Within an ML model of a learned potential, amorphous La61Se39 oxide is found to have a density of 5.23 g cm⁻³.

amorphous Ge41As8Sb3S48 was studied in an ML model of a learned potential, where its density equals 3.61 g cm⁻³.